Calculated results with some random noise added

## monoclinic HfO2, Sn on the Hf sublattice as a nearest neighbour of substitutional N on the O site
approximate HSE06 results
stabilization energy of the pair in N_O(-1) + Sn_Hf(0) → N_O–Sn_Hf(-1): 0.27 eV